Learned estimates of DFT results:

According to ML-r2SCAN+U, Sr₂CrV₃O₈ [R-3] (T/K = 300) has a lattice thermal conductivity (c) of 4.3 W/(m K). According to ML-r2SCAN meta-GGA, TbTiSn [P-62m] has a reflectance (550 nm) of 47.0 %. According to ML-r2SCAN meta-GGA, NaEu(SO₄)₂ [P2₁/m] has a strongest infrared line's intensity of 1854 km/mol. At the ML-r2SCAN+rVV10 level, C₆H₃BrN₂O₄ [P2₁2₁2₁] shows a predicted least direct gap of 2.28 eV. According to ML-r2SCAN with spin–orbit coupling, C11H19ClN2Ta [P-1] has a conduction spin splitting coefficient α of 0.0000 eV Å. According to ML-r2SCAN meta-GGA, YRu₂Al₃ [Cmcm] has a unscreened plasma energy of free electrons of 3.79 eV. At the ML-r2SCAN+rVV10 level, a (101)-oriented surface of Ca₂ZnSb₂ [I-42d] (from the bulk band edges) shows an electron affinity of 2.81 eV. According to ML-r2SCAN+rVV10 shifted to the HSE06 gap, NaLa5Se8 [I-4] has a predicted onset above band gap of 0.279 eV. At the ML-r2SCAN meta-GGA level, Cs₆Y₈Pd₃W₉O₄₆ [R-3m] shows a hole mass (in the ab plane) of 5.9 m_e. According to ML-r2SCAN meta-GGA, Tl₆WO₆ [P6₃/mmc] (T/K = 300) has a frequency below which heat is carried (90%) of 132 cm-1. At the ML-r2SCAN+U level, Zn₂Mn₃O₈ [R-3m] shows a magnetisation of 0.769 T. At the ML-r2SCAN meta-GGA level, LaSiAl4In2 [P4/mmm] shows an elastic constant (C13) of 52 GPa. At the ML-r2SCAN meta-GGA level, WP2O8 [C2/c] (at 300 K) shows a four phonon percent of heat carrying phonons scattering of 17.6. At the ML-r2SCAN+rVV10 with HSE06 band edges level, rhombohedral Zr₃O(0001)/cubic CuCl(110) (remark: this method failed a lab check) shows a hole barrier of 1.55 eV. At the ML-r2SCAN shifted to the HSE06 gap level, Lu₃Ga₅O₁₂ garnet shows a Abbe number of 50.1. According to ML-r2SCAN meta-GGA, Bi2Te2S [R3m] (at 300 K) has a median lifetime (heat carriers) of 17.0 ps. According to ML-r2SCAN meta-GGA, ordered ScIrGa₁.₅Al₀.₅ [Cm] has an interband ε2 (1.25 eV) of 24.3. According to ML-r2SCAN meta-GGA, Sc₂ErSi₂ [P4/mbm] has an elastic constant (C12) of 48 GPa. According to ML-r2SCAN meta-GGA, Sr₂Ta₂Rh₃Au₂ [Cmc2₁] has a states at the Fermi level of 0.503 per eV per atom. At the ML-r2SCAN meta-GGA level, Zn₂Co₅Ni [R3m] shows a daylight through a 10 nm film of 24.9 %. At the ML-r2SCAN meta-GGA level, Ru₂ZnGe [Fm-3m] shows a resistivity times mean free path of 6.21 ×10⁻¹⁶ Ω m². According to ML-r2SCAN meta-GGA, ZnSi₂Rh₄In [Imm2] has a longitudinal sound speed of 5.58 km/s. At the ML-HSE06 hybrid DFT level, Na₂(NH₃)₂B₁₂H₁₂ [P-3m1] shows a predicted band gap with spin-orbit coupling of 6.65 eV. According to ML-r2SCAN+rVV10, C₇H₁₂O₁₀TeMg [Cc] has a predicted least direct gap slope with log volume of 1.38 eV.